Machine-learning estimates, not calculations

wurtzite GaN (P63mc), Hf on Ga's site next to W on Ga's site / ML-hybrid DFT (HSE06) / pair binding energy (p-type limit, E_F = E_v, energy cost of separating the pair) -1.34 eV
α-quartz silicon dioxide, As-Zr pair (As_O–Zr_Si) / estimated hybrid DFT (HSE06) / pair binding energy (As_O (q = +3) + Zr_Si (q = 0) + h⁺ ⇌ (As_O–Zr_Si) (q = +4), energy cost of separating the pair) 3.29 eV
diamond cubic silicon, Mn-Ni pair (Mnᵢ–Niᵢ) / estimated hybrid DFT (HSE06) / pair binding energy (n-type limit, E_F = E_c, energy cost of separating the pair) 0.34 eV
α-Al2O3 (R-3c), Lu on Al's site next to Ti on Al's site / ML-predicted hybrid DFT (HSE06) / pair binding energy (neutral pair from neutral constituents, energy cost of separating the pair) 0.1 eV